According to ML-r²SCAN+rVV10 with HSE06 band edges, a TaB₂ (101̄1) contact on MgTa₂O₆ (101) (remark: this method failed a lab check) has a hole barrier of 3.63 eV.
At the ML-r²SCAN+rVV10 with HSE06 band edges level, Cmcm V2B3(010) on I-42m Cu2CdGeTe4(001) (remark: this method failed a lab check) shows a hole barrier of 0.28 eV.
At the ML-r²SCAN+rVV10 with HSE06 band edges level, a PtGe₂ (110) contact on orthorhombic BaTiO₃ (100) (remark: this method failed a lab check) shows a hole barrier of 3.25 eV.
According to ML-r²SCAN+rVV10 with HSE06 band edges, Fd-3m TiW(110) [bcc (110)] on Cmc21 BaZnF4(110) (remark: this method failed a lab check) has a hole barrier of 5.32 eV.